Rough figures, taken from calculations and perturbed at random

A nearest-neighbor pair of a V_Se vacancy and an Al_Zn substitution in zinc-blende ZnSe was studied in approximate HSE06, where its complex binding energy for total charge +3 equals -1.15 eV.
Within approximate HSE06, fluorine in place of one oxygen atom paired with substitutional nitrogen on the oxygen sublattice in corundum (Al2O3) is found to have a E(+1/0) − E_VBM of 2.08 eV.
Within approximate HSE06, the H_i-H_i pair in monoclinic ZrO2 (P21/c) is found to have a 0/-2 level below the conduction band minimum of 0.68 eV.
Within approximate HSE06, an empty Al lattice site and one Hf atom in place of a host Al atom on neighbouring sites in rhombohedral LaAlO3 (R-3c) (remark: the host may rearrange around Hf_Al–v_Al(+2); the host may rearrange around v_Al(+1)) is found to have an energy gain upon Hf_Al(+1) + v_Al(+1) → Hf_Al–v_Al(+2) of -0.19 eV.
Within approximate HSE06, a single F atom replacing N in the first coordination shell of Li occupying one Ga site in wurtzite GaN is found to have a binding energy of the pair in charge state 0 of 2.88 eV.
The Sb_Ge-Sb_Ge complex in germanium was studied in approximate HSE06, where its binding energy (positive if they attract) (Sb_Ge(+1) + Sb_Ge(+1) + 2 e⁻ → Sb_Ge–Sb_Ge(0)) equals -0.23 eV.
Within approximate HSE06, Ti on the Al sublattice immediately neighbouring Ge substituting for Al in wurtzite AlN is found to have a binding energy (attraction positive) for Ge_Al(+1) + Ti_Al(+1) → Ge_Al–Ti_Al(+2) of -0.66 eV.
Al on Si's site next to interstitial F in silicon was studied in approximate HSE06, where its neutral-state association energy equals 2.36 eV.
Within approximate HSE06, Na in interstitial configuration in the +1 charge state in SiGe (ordered zinc-blende) is found to have a migration barrier (in all three dimensions) of 0.66 eV.
The Ca_Hf-Ta_Hf pair in monoclinic HfO2 was studied in approximate HSE06, where its ε(-2/-3) referenced to the valence band edge equals 5.45 eV.
Within approximate HSE06, the +1 state of mobile interstitial Br in zinc-blende ZnTe (remark: The final single points moved r2SCAN's barrier by -0.15 eV, so it depends on the k-points, or on which electronic state a run finds) is found to have a long-range migration barrier (in all three dimensions) of 0.22 eV.
Within approximate HSE06, Cu occupying one Zn site with a vacancy left by a missing Zn atom as its nearest neighbour in wurtzite ZnO is found to have a neutral complex dissociation energy of 0.53 eV.
Within approximate r2SCAN, In on interstitial sites with charge +3 in TiO2 (rutile) (remark: In r2SCAN a form with the displaced host atom further from the guest, or the host further rearranged, lies up to 0.5 eV below the lowest compact form) is found to have a diffusion barrier (in all three dimensions) of 1.18 eV.
Within approximate HSE06, a vacancy of O next to a vacancy of Si in sinoite (Si2N2O) (remark: the host may rearrange around v_O–v_Si(+2); a lower state of v_O–v_Si(+2) may be missing) is found to have a ε(+2/0) − E_V of 1.98 eV.
An empty O lattice site with the Si_Ge substitutional defect as its nearest neighbour in quartz-type GeO2 was studied in approximate HSE06 (remark: Si_Ge–v_O(+2) may not be converged), where its location of ε(+2/0) above the valence band edge equals 2.88 eV.
Mo on Au moving with a neighbouring V_Au in Au (fcc) was studied in approximate r2SCAN, where its migration barrier (in all three dimensions) equals 1.62 eV.